Rough figures, taken from calculations and perturbed at random

silicon, complex of S on the Si sublattice and a single N interstitial at nearest-neighbour separation; approximate HSE06; binding energy with pair and constituents neutral 1.9 eV
corundum (Al2O3), first-neighbour pair formed by Mg on the Al sublattice and Mg substituting for Al; approximate HSE06 (remark: the host may rearrange around Mg_Al–Mg_Al(+2)); binding energy of the +2 complex -0.44 eV
wurtzite AlN, Mg_Al-V_Al pair; approximate HSE06 (remark: Mg_Al–v_Al(-4) may not be converged; Mg_Al–v_Al can rearrange into a lower defect; v_Al can rearrange into a lower defect); association energy for Mg_Al(-1) + v_Al(-3) → Mg_Al–v_Al(-4) -1.03 eV
crystalline InGaZnO4, with Ga and Zn ordered in rows, one Sn atom in place of a host Ga atom with Al occupying one Zn site as its nearest neighbour; approximate HSE06; defect-pair binding energy for Al_Zn(+1) + Sn_Ga(+1) → Al_Zn–Sn_Ga(+2) -0.35 eV
monoclinic HfO2, single N atom replacing O as a nearest neighbour of a single Sn atom replacing Hf; approximate HSE06 (remark: the host may rearrange around N_O–Sn_Hf(+5); N_O(+5) may not be converged); complex binding energy, N_O(+5) + Sn_Hf(0) → N_O–Sn_Hf(+5) 0.42 eV
4H-SiC, V_Si defect next to S on the C sublattice; approximate HSE06 (remark: S_C–v_Si can rearrange into a lower defect; v_Si(-4) may not be converged; v_Si can rearrange into a lower defect); binding energy (positive if they attract) (Fermi level at the conduction band's bottom) 5.55 eV
HfZrO4 in Pc, complex of a vacant Hf site and Ta occupying one Hf site at nearest-neighbour separation, an ordered alloy; approximate HSE06 (remark: v_Hf can rearrange into a lower defect); stabilization energy of the pair in Ta_Hf(+1) + v_Hf(-2) → Ta_Hf–v_Hf(-1) 0.47 eV
HfSiO4 in I41/amd, F_O substitutional defect next to a single B atom replacing Si; approximate HSE06 (remark: the host may rearrange around F_O(-1)); reaction energy gain for B_Si(-1) + F_O(-1) → B_Si–F_O(-2) -0.41 eV
alpha-GaN, interstitial F; approximate HSE06 (remark: F_i can rearrange into a lower defect); ε(+1/-1) referenced to the valence band edge 1.05 eV
bixbyite Y2O3, 0 state of mobile interstitial Fe, unpaired electrons: 2; approximate HSE06; migration barrier (in all three dimensions) 1 eV
beta-Ga2O3 in C2/m, nitrogen on the oxygen site beside germanium replacing a gallium atom; approximate HSE06 (remark: Ge_Ga–N_O(+5) is lower with its parts further apart; Ge_Ga–N_O(+5) may not be converged; the host may rearrange around Ge_Ga–N_O(+3)); transition level for +5/+3 relative to the VBM 1.04 eV
α-quartz GeO2, F on O's site next to interstitial H; approximate HSE06; binding energy in the neutral charge state 2.12 eV
monoclinic ZrO2, Ga_Zr-Si_Zr pair; approximate HSE06 (remark: the host may rearrange around Ga_Zr–Si_Zr(+1)); fixed-charge binding energy (q = +1) 0.7 eV
hexagonal BN, vacant B site beside a N atom occupying a B site; approximate HSE06 (remark: v_B can rearrange into a lower defect); pair binding energy (N_B(0) + v_B(-2) → N_B–v_B(-2)) 1.76 eV